Approximate values from a learned model for real and hypothetical materials (not simulated directly).

- TcF7 [P-1]: ML-r2SCAN+rVV10 electron effective mass m* 13.9 m₀
- ZnSe(110)/Cu3VS4(110) heterostructure: ML-r2SCAN+rVV10 with HSE06 band edges VBO (ZnSe relative to Cu3VS4) -0.47 eV
- film of Cr2AlC(0001) on Ba2Bi2O5(011): ML-r2SCAN+rVV10 (remark: this method failed a lab check) work of interfacial separation 1.77 J/m^2
- Na4Sr3Si2N6 [#12], (111) slab: ML-DFT-r2SCAN surface energy 0.73 J/m^2
- amorphous Si92Zr8 oxynitride with 67% N: ML-DFT-r2SCAN (remark: a learned potential made the glass) static k value 8.2
- MnO(SO4) [#15]: ML-DFT-HSE06 electronic dielectric constant 5.44
- Cs4Pd2Pt3Rh6Se16 [#33], (100) slab, from the bulk band edges: ML-DFT-HSE06 E_vac − E_VBM 4.50 eV
- Al20.4Ca13.3W7.9O40.3N18.1 glass: ML-r2SCAN+rVV10 (remark: a learned potential made the glass) formation energy -2.48 eV per atom
- Na2U2SiO8F2 [#141]: ML-DFT-r2SCAN incompressibility 71 GPa
- Ta2RuB2 [P4/mbm]: ML-DFT-r2SCAN shear modulus G 188 GPa
- non-crystalline aluminum-molybdenum-silicon (59 at.% Al, 23 at.% Mo and 18 at.% Si): ML-DFT-r2SCAN (remark: a learned potential made the glass; the modulus is about 15% above a fully relaxed glass's) elastic modulus 146 GPa
- DyHfMg3Sc2 [#221], (111) slab: ML-DFT-r2SCAN surface energy 1.24 J/m^2